ML-r²SCAN predicts that trigonal Ti3Zn4Sr2 in No. 164 has a √⟨v_F²⟩ of 2.68 ×10⁵ m/s.

ML-r²SCAN gives Ba6AmHf2RuO14 in P2/c a magnetic energy difference ΔE = E_other − E_FM (lowest-energy other order) of -5 meV per magnetic atom.